Machine-learning estimates for materials that may not exist (not first-principles results):

With ML-r²SCAN+rVV10, we obtain for As8 Be7 Ga7 K3 Te7 (P3m1) (at 300 K) a lattice thermal conductivity without isotope scattering of 6.4 W/mK. With ML-r²SCAN+rVV10, we obtain for Os(0001) on SrF2(111) (fluorite structure) (remark: this method failed a lab check) a work of separation of 0.55 J/m^2. With ML-r²SCAN+rVV10 with HSE06 band edges, we obtain for Be on the Hg site in beryllium mercury selenide (BeHgSe2) (P-4m2) (in the growth that favours it most) (remark: further charges may be stable) a formation energy with the Fermi level at midgap of 0.04 eV. Calculations on the (001) surface of LaZrIr6 (P4/mmm) with ML-DFT-r2SCAN yield an electron work function of 2.56 eV. With ML-r²SCAN+rVV10, we obtain for cesium gallium aluminum telluride (Cs3Ga2AlTe6) (I-4m2) (remark: without LO-TO splitting) a highest optical phonon frequency at Γ of 311 cm⁻¹. With ML-r²SCAN+rVV10 with HSE06 band edges, we obtain for a tetragonal GeO2(110)/Sb2TeSe2(0001) stack a VBM of GeO2 relative to Sb2TeSe2 of -3.67 eV. Calculations on amorphous Si71Hf22P7 oxynitride with 22% N with ML-r²SCAN+rVV10 (remark: a learned potential made the glass) yield an energy of formation ΔE_f of -2.60 eV atom⁻¹. Calculations on BaTiTeO6 (P312) with ML-DFT-r2SCAN yield a static relative permittivity of 13.2.